Machine-learning estimates for materials that may not exist (not first-principles results)

We ran ML-r²SCAN+rVV10 with HSE06 band edges on Co(0001) on Sc2O3(110) (bixbyite structure) and found that its n-SBH is 2.24 eV.

When CuSm2CsSe4 (P-42m) is calculated with ML-r²SCAN+rVV10, the enthalpy of formation is -1.74 eV per atom.

We ran ML-r2SCAN on the (102) facet of WZnN2 (Pnnm) and found that its ionization energy is 4.05 eV.

When interstitial Ga (Ga_i) diffusion in Fe2Ga7Sc4Li2Ge3 (P2221) (path: the easiest) is calculated with ML-r²SCAN on a learned potential's paths, the migration energy is 0.41 eV.

We ran ML-HSE06 + SOC on CdTe/GaSb on CdTe(001) (remark: this method failed a lab check) and found that its barrier height for electrons going from the first layer to the second layer is -0.39 eV.

When MgS0.125Se0.5625Te0.3125/Cd0.125Mg0.875Se on InP(110) is calculated with ML-HSE06 + SOC (remark: this method failed a lab check), the barrier height for electrons going from the first layer to the second layer is -0.28 eV.

We ran ML-HSE06 + SOC on the AlAs/InP heterojunction, (110) orientation, at the in-plane lattice constant of GaP0.8125Sb0.1875 (remark: this method failed a lab check) and found that its barrier height for electrons going from the first layer to the second layer is -0.18 eV.

We ran ML-r²SCAN+rVV10 on C2/c Cu6Sn5(001) on P21/c LaVO4(001), fit 2 (remark: this method failed a lab check) and found that its ideal work of separation is 0.62 J m⁻².

We ran ML-r²SCAN+rVV10 with HSE06 band edges on tetragonal BaAl2Te4 (100) with a tetragonal Mo5Si3 (100) overlayer (remark: this method failed a lab check) and found that its n-SBH is 0.49 eV.

We ran ML-HSE06 + SOC on the In0.125Al0.875As0.0625P0.9375/GaP1−xSbx (x = 0.0625) heterojunction, (001) orientation, at the in-plane lattice constant of GaAs (remark: this method failed a lab check) and found that its barrier height for electrons going from the first layer to the second layer is 0.24 eV.

When single-layer HfS2 in contact with ZrSiSe is calculated with ML-r²SCAN+rVV10, the work of adhesion W_adh for rigid separation is 0.25 J m⁻².

When amorphous W42La32Nb21Ge5 oxide is calculated with ML-r²SCAN+rVV10 (remark: a learned potential made the glass), the mass density is 5.72 g/cm3.

When rhombohedral Ti2O3 (11-20)/orthorhombic MgSiN2 (010) is calculated with ML-r²SCAN+rVV10 (remark: this method failed a lab check), the ideal work of separation is 2.36 J m⁻².

We ran ML-r2SCAN on KNd(PO4)2·H2O (P21/c) and found that its m_h* is 18.5 m0.

We ran ML-r²SCAN+rVV10 on cubic LuS (100)/cubic SnF3 (100), coincidence cell 2 (remark: this method failed a lab check) and found that its ideal work of separation is 2.14 J m⁻².

We ran ML-r²SCAN with HSE06's shift on a-SiO2-GeO2-Al2O3 (molar ratio 77.4:15.1:7.5) (remark: a learned potential made the glass; this method failed a lab check) and found that its predicted Tauc optical gap is 5.94 eV.

When the (101) facet of Ba2KGeO4F (I4/mcm) is calculated with ML-r2SCAN, the E_surf is 0.68 J m⁻².

We ran ML-r2SCAN on ZrTi2Pt4Sb4 (Cm) and found that its shear modulus μ is 52 GPa.

When the (110) facet of NiB3 (Fmmm) is calculated with ML-RPBE, the ΔE_N (RPBE) is -0.23 eV.

When single-layer WSSe (S side down) in contact with Ca2N is calculated with ML-r²SCAN+rVV10 with HSE06 band edges (remark: this method failed a lab check), the n-SBH is 0.49 eV.

When interstitial H in Sn3Ge2B2O12 (Pc) is calculated with ML-r²SCAN with HSE06 band edges (remark: further charges may be stable), the (0/+) CTL above the VBM is 2.60 eV.

We ran ML-r2SCAN on GaMgAgTe3 (I-42d) and found that its m_h* is 0.63 m0.

When the (0001) facet of AsSe (P-3m1) is calculated with ML-r²SCAN+rVV10, the E_surf is 0.18 J m⁻².

We ran ML-r²SCAN+rVV10 on a-ZrO2-TiO2-HfO2-Y2O3 (molar ratio 42.9:33.5:18.8:4.7) (remark: a learned potential made the glass) and found that its mass density is 5.78 g/cm3.

We ran ML-r2SCAN on the (111) surface of Ti3Sn (Pm-3m) and found that its work function Φ is 4.26 eV.

When Li2KAs (Pmmn) (T/K = 300) is calculated with ML-r2SCAN, the lattice thermal conductivity without isotope scattering is 2.67 W m⁻¹ K⁻¹.

When chalcopyrite MgGeAs2 (001)/orthorhombic SrCO3 (101) is calculated with ML-r²SCAN+rVV10 (remark: this method failed a lab check), the ideal work of separation is 0.59 J m⁻².

When CuRbF6 (R-3) is calculated with ML-r2SCAN, the enthalpy of formation is -1.72 eV per atom.

When Er2Ba3O5I2 (I4/mmm) is calculated with ML-r2SCAN, the isotopically pure average lattice thermal conductivity at 300 K (r2SCAN, BTE) is 2.22 W m⁻¹ K⁻¹.

When IrCu2Al6Ta (R3m) is calculated with ML-r2SCAN, the bulk modulus B_0 is 146 GPa.

We ran ML-r²SCAN+rVV10 with HSE06 band edges on a vacancy on the Se sublattice in AuLaSrSe2O (Cmcm) (growth conditions most conducive to defect formation) (remark: further charges may be stable) and found that its formation energy for E_F in the middle of the band gap is 1.73 eV.

When a film of amorphous Si0.6Hf0.4O1.71N0.19 on GaN is calculated with ML-r²SCAN with hybrid band edges (remark: a learned potential made the glass; this method failed a lab check), the CBO (insulator relative to the semiconductor) is 2.93 eV.